Estimates, from a fitted model

ML-estimated band-gap energy [eV]
Cs2TlYBr6 | 3.89
Al0.77Ga1.23O3 (space group C2/m) | 5.47
LiNaS3Sn | 2.74
Gd(NaTe)3 | 2.17
Rb3N | 1.06
Ge0.3SO0.7 | 3.38
Sr2Ga3Mn4AsP6 | 0.72
Cs2AgBi0.55Sb0.45Br6 | 2.15
K3P2AsS11 | 2.58
LiLaMgTeO6 | 4.30
K6Nb0.92Ta0.08TlAs4 | 1.21
GaP0.1Sb0.9 | 0.75
EuHO0.1Se0.9 | 1.86
CdInAsO | 0.71
HoFe0.55Cr0.45O3 | 1.91
BaTi(PO4)2 | 3.44